Estimates for ideal, clean interfaces

| crystal | method | remark | work of separation (WoS) [J m⁻²] |
|---|---|---|---|
| hexagonal MnAs(10-10)/tetragonal NbP(103) | estimated r2SCAN+rVV10 | - | 1.45 |
| Fe2P-type Pd2Si(10-10)/cubic GaN(110) | estimated r2SCAN+rVV10 | this method failed a lab check: work of separation | 2.28 |
| I4/mmm NbGa3(101) on I4/mcm RbN3(100) | estimated r2SCAN+rVV10 | this method failed a lab check: work of separation | 0.82 |
| oP10-CrB4(100)/cubic ScS(100) | estimated r2SCAN+rVV10 | - | 2.84 |